compound	space group	functional	visible transmittance T_vis at a film thickness of 10 nm [%]
CaZrAg3GeRh3	R3m	ML-r²SCAN	25.1
Pd6Ag3Te	P21/m	ML-r²SCAN	26.1
TiMo4B	P6/mmm	ML-r²SCAN	13.8
SrCoZnP	P4/nmm	ML-r2SCAN+rVV10	45.6
Ca2RhNi7	P-4m2	ML-r²SCAN	24.5
Ca5Au2Cu	I4/mcm	ML-r²SCAN	46.1
Sc2Ti14In3Ge23	P-6m2	ML-r²SCAN	19.5
Ni2RuRh2	R3c	ML-r²SCAN	10.8
La2Pd3GaSb4	P-4m2	ML-r²SCAN	24.5
PCo3Bi2	Cmcm	ML-r2SCAN+rVV10	23.0
VCo6Al5	Cmmm	ML-r²SCAN	20.9
Mg4ZrPd5	P4/mmm	ML-r²SCAN	39.9
Mg2Pd4CuP3	P-4m2	ML-r²SCAN	37.8
Y2In3Si2	C2/m	ML-r²SCAN	17.1
Y4GaCu18Ir	Pmn21	ML-r²SCAN	29.6
Y2RhSn3	Pmm2	ML-r²SCAN	23.9